Approximate values: calculated results with some random noise added.

The short answer is that the approximate r2SCAN+rVV10 rigid work of separation for the single-layer WSSe (Se side down)/ZrSiS interface is about 0.2 J/m2.
For the Y_Zr–N_O pair in monoclinic zirconium(IV) oxide, the minimum computed energy of the pair at 4.94 Å relative to the pair at its shortest separation (total charge -2) at the approximate DFT-r2SCAN level of theory is -0.24 eV.
If approximate DFT-HSE06 is used for the Ge_Ga–Ca_Ga pair in gallium mononitride (GaN), the resulting binding energy for neutral defects (energy cost of separating the pair) is about 2.81 eV.
With exchange and correlation described by approximate DFT-HSE06, the binding energy for Fermi energy at the conduction band edge (energy cost of separating the pair) for the F_i–S_N pair in gallium mononitride (GaN) (remark: F_i can rearrange into a lower defect) is about 0.7 eV.
Here the E_v(GaN) - E_v(In0.1875Al0.1875Ga0.625N) for the GaN–In0.1875Al0.1875Ga0.625N heterointerface on GaN(0001) (remark: this method failed a lab check: barrier for holes) is given by approximate HSE06+SOC as -0.26 eV.
Density functional theory with approximate r2SCAN+rVV10 puts the W_sep for orthorhombic Sr2Si(100) on a cubic SnTe(100) substrate at 1.15 J/m2.
Approximate DFT-HSE06 binding energy for neutral defects (energy cost of separating the pair) for the Vac_Sc–Zr_Sc pair in bixbyite scandium sesquioxide: 4.0 eV.
The segregation energy per defect obtained with approximate r2SCAN (Ansatz, on a learned potential's structure, mesh ang: 32) for a (11-23) grain boundary in Ru with O in hole 1 is about -1.63 eV.
The table lists the approximate DFT-r2SCAN migration energy barrier E_m parallel to the (0 0 1) plane for nitrogen-vacancy-assisted migration of nitrogen-site arsenic in aluminium nitride (AlN) (q=+1) as about 5.08 eV.
For the E_c(TlSe) - E_c(MgAl2Se4) for tetragonal TlSe(110) grown on rhombohedral MgAl2Se4(0001), the approximate r2SCAN+rVV10 with HSE06 band edges value is -0.84 eV.
The approximate DFT-HSE06 prediction for the peak energy of the highest guest-atom jump of gallium-vacancy-assisted migration of gallium-site silicon in gallium(III) antimonide (GaSb) (q=-2) is 1.73 eV.
[approximate DFT-HSE06] The binding energy for Fermi energy at the conduction band edge (energy cost of separating the pair) for the H_i–Mg_Zn pair in zinc monoxide (ZnO) is -0.2 eV.
This section concerns the Vac_As–Sn_Ga pair in gallium monoarsenide (GaAs) (remark: Sn_Ga–v_As can rearrange into a lower defect), whose metastable (+/0) level's depth below the conduction band minimum in approximate DFT-HSE06 is about 1.19 eV.
For a system consisting of the Vac_O–N_O pair in hafnon (hafnium(IV) silicate), the approximate DFT-HSE06 metastable (4+/3+) level's depth below the conduction band minimum is 6.60 eV.
Applied to Ag migration by the vacancy mechanism in Pt (Fm-3m, fcc, on Pt's site, paired with a vacancy of Pt), approximate DFT-r2SCAN gives the migration energy (E_m) for three-dimensional transport as 1.4 eV.
Method: approximate r2SCAN+rVV10 with HSE06 band edges; property: E_v(MoTe2) - E_v(LaOI); structure: monolayer LaOI stacked on monolayer MoTe2 (remark: this method failed a lab check: barrier for holes); value: 2.25 eV.
At the approximate DFT-r2SCAN level, the ΔG_seg (bulk → GB) for Mo in Au at 900 K is about -0.13 eV.
